a-Si30As19Te51 was studied in ML-r2SCAN+D3 (remark: a learned potential made the glass), where its E_form equals 0.04 eV per atom. Within ML-DFT (r2SCAN), amorphous As47Sr38Al15 oxide (remark: a learned potential made the glass) is found to have an E_form of -2.62 eV per atom. a-As51S13Se27Te9 was studied in ML-r2SCAN+D3 (remark: a learned potential made the glass), where its E_form equals 0.02 eV per atom. Within ML-DFT (r2SCAN), amorphous As oxynitride with 35% N (remark: a learned potential made the glass) is found to have an E_form of -1.20 eV per atom. Within ML-DFT (r2SCAN), amorphous 50La2O3–19.5Al2O3–30.5SiO2 (mol%) (remark: a learned potential made the glass) is found to have an E_form of -3.46 eV per atom. amorphous Si57Al27Y16 oxynitride with 7% N was studied in ML-DFT (r2SCAN) (remark: a learned potential made the glass), where its E_form equals -2.95 eV per atom. Within ML-DFT (r2SCAN), a-Y0.55Si0.43Ti0.02O0.917N0.539 (remark: a learned potential made the glass) is found to have an E_form of -2.69 eV per atom. amorphous Sb oxide was studied in ML-DFT (r2SCAN) (remark: a learned potential made the glass), where its E_form equals -1.75 eV per atom. amorphous Sb12As10Se75Te3 was studied in ML-r2SCAN+D3 (remark: a learned potential made the glass), where its E_form equals 0.01 eV per atom. a-As12Ga5Ge9Se29Te45 was studied in ML-r2SCAN+D3 (remark: a learned potential made the glass), where its E_form equals -0.03 eV per atom. amorphous As75Al22Sc3 oxide was studied in ML-DFT (r2SCAN) (remark: a learned potential made the glass), where its E_form equals -2.17 eV per atom. Within ML-r2SCAN+D3, a-As54Se32S14 (remark: a learned potential made the glass) is found to have an E_form of 0.00 eV per atom.